Approximate values: calculated results with some random noise added.

For the unrelaxed work of separation for a crystalline NbZrN2 electrode on amorphous Al2O3, with 7 O/nm² at the interface (remark: a learned potential made the glass), the approximate r2SCAN value is 4.24 J/m².
Based on approximate r²SCAN+rVV10 with HSE06 band edges, the electron barrier for RbF(100) covered by NiSb2(101) (remark: this method failed a lab check: a barrier's change between two metals on one substrate) is estimated at 4.4 eV.
For monoclinic ZrO2(111) covered by LaRh(010) (remark: this method failed a lab check: a barrier's change between two metals on one substrate), the electron barrier at the approximate r²SCAN+rVV10 with HSE06 band edges level of theory is 1.07 eV.
This section concerns Al in place of Ge or Si at the interface of Si0.75Ge0.25 on Si(110) (1.19×10¹⁴ per cm²) (remark: the alloy is an ordered stand-in), whose energy relative to the main interface site (in place of Si, in the second atomic layer of Si0.75Ge0.25) in approximate HSE06 is -0.04 eV.
Property: metastable transition level above valence band (-4/-5); system: a F_{O}-Vac_{Hf} pair in hafnium oxide (Pca2_1) (remark: F_O–v_Hf(-5) may not be converged; F_O–v_Hf can rearrange into a lower defect); approximate r2SCAN value: 4.97 eV.
With the approximate r²SCAN+rVV10 with HSE06 band edges functional, the electron barrier from the lower sheet into the upper for a BiITe/In2Se3-oct van der Waals heterostructure works out to 0.62 eV.
For the transition level below conduction band (-1/-2) for a Mg_{Ga}-O_{P} pair in gallium phosphide, the approximate HSE06 value is 0.51 eV.
The approximate r²SCAN with HSE06 band edges functional places the hole barrier for a Ti3Co electrode on amorphous HfO2 (remark: a learned potential made the glass; doubtful) at 4.6 eV.
The binding energy (positive if they attract) (Li_Mg(-1) + v_O(+1) → Li_Mg–v_O(0)) that approximate r2SCAN assigns to a Li_{Mg}-Vac_{O} pair in magnesium oxide is 0.70 eV.
Approximate r2SCAN puts the top of the highest hop in which the guest moves for Zn migration by the vacancy mechanism in In2O3 (Ia-3, bixbyite, on In's site, paired with a vacancy of In, charge -4) (remark: The guest and the vacancy have formal charges of one sign, so they may repel, and be kept together only by the definition) at about 1.6 eV.
With exchange and correlation described by approximate r²SCAN with HSE06 band edges, the hole barrier for the PdSi/InP(110) interface (remark: this method failed a lab check: a barrier's change between two contacts on one III–V crystal; this method failed a lab check: a barrier's change between two nitrides or other such compounds on Si or Ge) is 0.38 eV.
The unrelaxed work of separation that approximate r²SCAN+rVV10 assigns to W(100)/monolayer GaS (remark: the sheet didn't stay whole) is about 4.53 J/m².
According to approximate r2SCAN, the migration barrier (along [0 1 0]) for W migration by the interstitial mechanism in InGaZnO4 (P2/m, ordered crystalline, charge +6) (remark: In r2SCAN a form with the displaced host atom further from the guest, or the host further rearranged, lies up to 2.0 eV below the lowest compact form) equals 1.54 eV.
This section concerns a F_{O}-Vac_{In} pair in bixbyite indium oxide, whose lowest energy found relative to the nearest pair (charge -2, 4.98 Å apart) in approximate r2SCAN is about 1.08 eV.
The approximate dielectric-dependent hybrid with spin–orbit coupling result for the electron barrier from the first layer into the second of the interface of Y0.5La0.5ScO3 with SrHf0.25Zr0.75O3 (substrate: SrZr0.75Hf0.25O3(001)) (remark: this method failed a lab check: barrier for electrons) is -0.7 eV.
Our approximate r2SCAN estimate of the partition energy (inside Si0.5Ge0.5 less inside Si) for a substitutional N impurity (Ge or Si site) at the Si0.5Ge0.5-on-Si(111) interface (1.95×10¹⁴ cm⁻²) (remark: another sort of site lies lower; the alloy is an ordered stand-in) is about 0.2 eV.
We report the approximate r2SCAN segregation energy (from the interior of GaAs) for Bi_As at the AlAs/GaAs(001) interface (0.78×10¹⁴ cm⁻²) as 0.00 eV.
If approximate HSE06 is used for the Al0.25Ga0.75As-on-GaAs(001) heterointerface, the resulting conduction band offset (Al0.25Ga0.75As less GaAs) is about 0.15 eV.
